Predictions of a model fitted to DFT for possibly hypothetical materials (not simulated directly).

We ran ML-r2SCAN on SrZn2InAl [I4mm] and found that its reflectance trough wavelength is 579 nm.
We ran ML-r2SCAN on Na4NbAl6InSn2Pt8 [P1] and found that its reflectance trough wavelength is 514 nm.
When Sc2SiPt [P4/mmm, No. 123] is calculated with ML-r2SCAN, the reflectance trough wavelength is 450 nm.
When Pt3ZnGa2 [P6/mmm, No. 191] is calculated with ML-r2SCAN, the reflectance trough wavelength is 569 nm.
We ran ML-r2SCAN on Hf2BiSb [P63/mmc] and found that its reflectance trough wavelength is 524 nm.
We ran ML-r2SCAN on BaAg2Ti2 [I4/mmm, No. 139] and found that its reflectance trough wavelength is 509 nm.
We ran ML-r2SCAN on Ta12RhPd3 [Pmmm, No. 47] and found that its reflectance trough wavelength is 602 nm.
When LaPdGe3 [Cmmm, No. 65] is calculated with ML-r2SCAN, the reflectance trough wavelength is 475 nm.